Machine-learning estimates, not calculations

tetragonal Pt3Ge(101)/cubic Ca(100) | ML-r2SCAN+rVV10 | work of separation: 2.91 J/m²
I4/mmm WSi2(001) on P4/nmm LaOCl(001) | ML-r2SCAN+rVV10 (remark: this method failed a lab check: work of separation) | work of separation: 0.33 J/m²
P21/m V2O5(001) on P21/c PrCuS2(001) | ML-r2SCAN+rVV10 | work of separation: 0.96 J/m²
orthorhombic Nb5B6(010)/tetragonal BaTiO3(100) | ML-r2SCAN+rVV10 (remark: this method failed a lab check: work of separation) | work of separation: 2.98 J/m²
Pm-3m ThRh3(100) on Fddd SrN6(011) | ML-r2SCAN+rVV10 (remark: this method failed a lab check: work of separation) | work of separation: 1.09 J/m²
C2/m Ga2O3(100) on P-31m BaSb2O6(11-20) | ML-r2SCAN+rVV10 | work of separation: 1.48 J/m²
rhombohedral Ca2Pt3O8(0001)/rhombohedral MgPSe3(0001) | ML-r2SCAN+rVV10 | work of separation: 0.36 J/m²
I222 Ag2BaSnS4(010) on P-31m CaSb2O6(10-11) | ML-r2SCAN+rVV10 | work of separation: 0.57 J/m²
bcc Na(110)/rhombohedral Al2O3(0001) | ML-r2SCAN+rVV10 (remark: this method failed a lab check: work of separation) | work of separation: 1.34 J/m²
Fd-3m PrPt2(100) on Fm-3m Ca(110) | ML-r2SCAN+rVV10 | work of separation: 2.46 J/m²
D0a TaNi3(010)/cubic InAs(100) | ML-r2SCAN+rVV10 (remark: this method failed a lab check: work of separation) | work of separation: 3.5 J/m²
tetragonal Pt3Ge(112)/Heusler Co2FeSi(110) | ML-r2SCAN+rVV10 | work of separation: 3.8 J/m²